Machine-learning estimates for materials that may not exist:

When the cubic NaF (100)/trigonal MgAl₂C₂ (0001) interface is calculated with ML-r²SCAN+rVV10 (remark: this method failed a lab check), the ideal work of separation is 0.48 J m-2.

We ran ML-r²SCAN+rVV10 on the tetragonal NbAs (001)/tetragonal Ba₂ZrO₄ (001) interface (remark: this method failed a lab check) and found that its ideal work of separation is 1.32 J m-2.

We ran ML-r²SCAN+rVV10 on Fd-3m Si(100) on Fm-3m Pd(100) (remark: this method failed a lab check) and found that its ideal work of separation is 4.50 J m-2.

When the orthorhombic LaCrO₃ (110)/hexagonal WC (101̄1) interface, lattice match 4 is calculated with ML-r²SCAN+rVV10 (remark: this method failed a lab check), the ideal work of separation is 2.62 J m-2.

When R-3m RbLaO2(0001) on I4/mmm Y2BiO2(103) is calculated with ML-r²SCAN+rVV10 (remark: this method failed a lab check), the ideal work of separation is 0.27 J m-2.

When Pm-3m Ti3AlC(100) on C2/c Ba2ZnO3(001) is calculated with ML-r²SCAN+rVV10 (remark: this method failed a lab check), the ideal work of separation is 1.81 J m-2.

We ran ML-r²SCAN+rVV10 on the bcc Nb (110)/trigonal CaZn₂As₂ (0001) interface (remark: this method failed a lab check) and found that its ideal work of separation is 2.33 J m-2.

We ran ML-r²SCAN+rVV10 on the cubic AlAs (110)/hexagonal MoN (101̄1) interface (remark: this method failed a lab check) and found that its ideal work of separation is 1.93 J m-2.

We ran ML-r²SCAN+rVV10 on the monoclinic ZrTe₃ (101̄)/AlB2-type YSi₂ (101̄1) interface (remark: this method failed a lab check) and found that its ideal work of separation is 0.73 J m-2.

We ran ML-r²SCAN+rVV10 on Pmmn Cu3Sn(100) on R-3m TlErS2(0001) (remark: this method failed a lab check) and found that its ideal work of separation is 0.35 J m-2.

We ran ML-r²SCAN+rVV10 on the cubic SrSe (100)/tetragonal Rb₂HgO₂ (001) interface (remark: this method failed a lab check) and found that its ideal work of separation is 0.37 J m-2.

We ran ML-r²SCAN+rVV10 on P63/mmc MoS2(0001) on I222 Ag2BaSnS4(010) (remark: this method failed a lab check) and found that its ideal work of separation is 0.24 J m-2.

When Fddd RuAl2(001) on Pnma BaI2(001), fit 3 is calculated with ML-r²SCAN+rVV10 (remark: this method failed a lab check), the ideal work of separation is 0.62 J m-2.

We ran ML-r²SCAN+rVV10 on the trigonal SnS₂ (0001)/cubic Dy₂O₃ (110) interface (remark: this method failed a lab check) and found that its ideal work of separation is 0.42 J m-2.

When the fcc Pt (111)/rocksaline MgMoN₂ (101̄2) interface is calculated with ML-r²SCAN+rVV10 (remark: this method failed a lab check), the ideal work of separation is 3.31 J m-2.

When the cubic LaZn (100)/tetragonal Hf₃Te₂ (001) interface is calculated with ML-r²SCAN+rVV10 (remark: this method failed a lab check), the ideal work of separation is 1.20 J m-2.

We ran ML-r²SCAN+rVV10 on the bcc Na (110)/monoclinic ScAl₃N₄ (010) [wurtzite (11-20)] interface (remark: this method failed a lab check) and found that its ideal work of separation is 0.69 J m-2.

We ran ML-r²SCAN+rVV10 on P4/mmm CoPt(001) on C2/m Sc2Si2O7(110), fit 2 (remark: this method failed a lab check) and found that its ideal work of separation is 1.22 J m-2.

We ran ML-r²SCAN+rVV10 on the rhombohedral KNdTe₂ (0001)/orthorhombic perovskite NaMgF₃ (010) interface, lattice match 2 (remark: this method failed a lab check) and found that its ideal work of separation is 0.33 J m-2.

When 4H SiC(11-20) on Fm-3m Co(111) is calculated with ML-r²SCAN+rVV10 (remark: this method failed a lab check), the ideal work of separation is 3.80 J m-2.

When the orthorhombic PtF₄ (110)/cubic MgAl₂O₄ (111) interface is calculated with ML-r²SCAN+rVV10 (remark: this method failed a lab check), the ideal work of separation is 2.67 J m-2.

We ran ML-r²SCAN+rVV10 on the fcc Rh (100)/cubic LaMg₂ (111) interface, lattice match 3 (remark: this method failed a lab check) and found that its ideal work of separation is 4.22 J m-2.

When the TiSi₂ (010) [Cmcm]/orthorhombic Sr₃GeO (010) interface is calculated with ML-r²SCAN+rVV10 (remark: this method failed a lab check), the ideal work of separation is 1.48 J m-2.

When the cubic SrHg (110)/hexagonal SrAg₅ (112̄1) interface is calculated with ML-r²SCAN+rVV10 (remark: this method failed a lab check), the ideal work of separation is 1.52 J m-2.

We ran ML-r²SCAN+rVV10 on the hexagonal InGaO₃ (101̄2)/trigonal SrZn₂P₂ (0001) interface (remark: this method failed a lab check) and found that its ideal work of separation is 1.01 J m-2.

We ran ML-r²SCAN+rVV10 on the rhombohedral AlF₃ (011̄2)/cubic Ni₃Ge (100) interface (remark: this method failed a lab check) and found that its ideal work of separation is 0.84 J m-2.

We ran ML-r²SCAN+rVV10 on the monoclinic Y₂MoO₆ (010)/cubic Sc₃InN (100) interface (remark: this method failed a lab check) and found that its ideal work of separation is 2.65 J m-2.

When the orthorhombic SrCO₃ (001)/orthorhombic AlGaN₂ (100) [wurtzite (11-20)] interface is calculated with ML-r²SCAN+rVV10 (remark: this method failed a lab check), the ideal work of separation is 1.10 J m-2.

When P-3m1 MgO2H2(0001) on C2/m Zn2V2O7(111) is calculated with ML-r²SCAN+rVV10 (remark: this method failed a lab check), the ideal work of separation is 0.45 J m-2.

We ran ML-r²SCAN+rVV10 on P6/mmm TiB2(0001) on P6/mmm YB2(10-11) (remark: this method failed a lab check) and found that its ideal work of separation is 4.48 J m-2.

We ran ML-r²SCAN+rVV10 on the tetragonal NbP (103)/L21 Co₂FeAl (110) interface (remark: this method failed a lab check) and found that its ideal work of separation is 3.49 J m-2.

We ran ML-r²SCAN+rVV10 on Fm-3m Na2O(110) on R-3m NaInS2(10-14) (remark: this method failed a lab check) and found that its ideal work of separation is 0.84 J m-2.